These calculated values have been blurred a little, so none is exact.

Note on a substitutional Ge impurity at the Y site neighboring the Y vacancy in C-type Y₂O₃ (remark: Ge_Y–v_Y(-4) may not be converged): transition level above valence band (-2/-4) with approximate HSE06 is about 4.7 eV.
Approximate HSE06 | a substitutional P impurity at the Si site neighboring the O vacancy in quartz (SiO₂) (P3₂21, No. 154) | transition level above valence band (+1/0) | 5.46 eV
Next is the O vacancy in hexagonal GeO₂, where approximate r²SCAN puts the transition level above valence band (+2/0) at about 1.38 eV.
We consider a substitutional Mg impurity at the Ge site in quartz-type GeO₂ (remark: the host may rearrange around Mg_Ge(0); the host may rearrange around Mg_Ge(+1)), for which the approximate PBE0 transition level above valence band (+1/0) is about 1.18 eV.
Applied to a substitutional F impurity at the O site in wurtzite BeO (remark: some electrons of F_O(-3) may be the host's own), approximate HSE06 gives the transition level above valence band (-1/-3) as about 9.0 eV.
In approximate r²SCAN, the transition level above valence band (+1/0) associated with a substitutional Ga impurity at the Al site neighboring a substitutional Zn impurity at the Al site in corundum (Al₂O₃) is about 0.34 eV.
We consider a substitutional Mg impurity at the Sc site neighboring the Sc vacancy in cubic Sc₂O₃ (Ia3̄, No. 206) (remark: Mg_Sc–v_Sc(-4) may not be converged), for which the approximate r²SCAN transition level above valence band (-1/-4) is about 1.11 eV.
In the case of a substitutional Sn impurity at the Hf site neighboring the Hf vacancy in baddeleyite-type HfO₂ (remark: the host may rearrange around Sn_Hf–v_Hf(-1); the host may rearrange around Sn_Hf–v_Hf(-2); Sn_Hf–v_Hf can rearrange into a lower defect), the transition level above valence band (-1/-2) from approximate PBE0 is about 2.06 eV.
With approximate r²SCAN, the transition level above valence band (+2/+1) for a substitutional Ca impurity at the Al site neighboring a substitutional Ga impurity at the Al site in α-Al₂O₃ is 0.0 eV.
For a substitutional Ti impurity at the Mg site neighboring interstitial H in MgO, the transition level above valence band (0/-1) at the approximate r²SCAN level of theory is about 4.8 eV.
